LaPt2 contact on Ge(110) by ML-r2SCAN → interface energy 0.19 J/m2
NbRh contact on ZnO(0001) by ML-r2SCAN → interface energy -1.21 J/m2
CoSn2 on GaN(10-10) by ML-r2SCAN → interface energy 1.40 J/m2
MoSi2 contact on ZnO(000-1) by ML-r2SCAN → interface energy -0.36 J/m2
TiH2 contact on β-Ga2O3(001) by ML-r2SCAN → interface energy -1.22 J/m2
HfGe contact on ZnS(001) by ML-r2SCAN → interface energy -0.06 J/m2
ZrNi2Ga contact on InGaP2(110) by ML-r2SCAN → interface energy 0.15 J/m2
PtBi2 contact on CdS(10-10) by ML-r2SCAN → interface energy 0.65 J/m2
Ti2AlC contact on Ga2AsP(110) by ML-r2SCAN → interface energy -0.21 J/m2
PdTe2 contact on CdSe(0001) by ML-r2SCAN → interface energy 0.51 J/m2
RuO2 contact on Si(100) by ML-r2SCAN → interface energy -4.56 J/m2
HfRh3 contact on H-terminated diamond(111) by ML-r2SCAN → interface energy 0.91 J/m2
Sc3Si5 contact on AlN(000-1) by ML-r2SCAN → interface energy 1.42 J/m2
MgCu2 contact on c-BN(001) by ML-r2SCAN → interface energy 4.00 J/m2
V5Si3 contact on AlN(000-1) by ML-r2SCAN → interface energy 3.00 J/m2
Mo2N contact on ZnO(000-1) by ML-r2SCAN → interface energy 0.17 J/m2
TiGa3 contact on Ga2AsSb(001) by ML-r2SCAN → interface energy 1.01 J/m2
TaSi2 contact on c-BN(110) by ML-r2SCAN → interface energy 4.03 J/m2
Pd2Ga contact on Cd2SeTe(001) by ML-r2SCAN → interface energy 0.84 J/m2
PdGe contact on BAs(001) by ML-r2SCAN → interface energy 0.80 J/m2
VIr contact on InGaP2(110) by ML-r2SCAN → interface energy 0.85 J/m2
ScAu contact on H-terminated diamond(111) by ML-r2SCAN → interface energy 0.11 J/m2
FeB4 contact on ZnS(001) by ML-r2SCAN → interface energy 1.94 J/m2
RhSi contact on c-BN(001) by ML-r2SCAN → interface energy 4.24 J/m2